Machine-learning estimates, not calculations

Q: What does ML-estimated HSE06 give for Te on interstitial sites, q = +6 in HfO2 (polar orthorhombic)?
A: The migration barrier is 2.94 eV.

Task: estimate the ML-HSE06 result for Mn at an interstitial site immediately neighbouring substitutional S on the N site in h-BN.
Answer: reaction energy gain for S_N(0) + Mn_i(0) → S_N–Mn_i(0) 1.4 eV